I4/mcm Ir$_{3}$Si(101) contact to P6$_{3}$/mmc MoSe$_{2}$(0001) by ML-r²SCAN+rVV10 with HSE06 band edges (remark: this method failed a lab check) => electron barrier 0.61 eV
InAlP (In fraction 0.8125)–In$_{0.1875}$Al$_{0.8125}$As$_{0.5625}$Sb$_{0.4375}$ heterointerface (substrate: GaSb(001)) by ML-HSE06 + spin-orbit coupling (remark: this method failed a lab check) => hole barrier from the first layer into the second -0.32 eV